# Predictions of a model fitted to DFT for materials that may not exist (not first-principles results)

According to ML-r²SCAN, the (100) facet of IrMnPdTi (F-43m) has a work function of 4.14 eV.
According to ML-HSE, MgO8SrU2 (P2/m) has an estimated band gap of 3.50 eV.
At the ML-r²SCAN level, the (113) surface of Pt2PdGa (P21/m) shows a surface energy of 1.51 J/m2.
At the ML-r2SCAN+D3 level, amorphous Ge0.18As0.11Sb0.17Te0.39Se0.15 (remark: a learned potential made the glass) shows an estimated gap without tail states of 1.10 eV.